Neural-network predictions for materials that may not exist (not first-principles results):

Task: estimate the ML-r²SCAN result for the dilute limit of La doping in fcc metallic rhodium.
Answer: solution energy relative to the elemental solute 0.44 eV

Q: What does ML-r²SCAN give for the dilute limit of Co doping in tetragonal indium [I4/mmm]?
A: The solution energy relative to the elemental solute is 1.48 eV.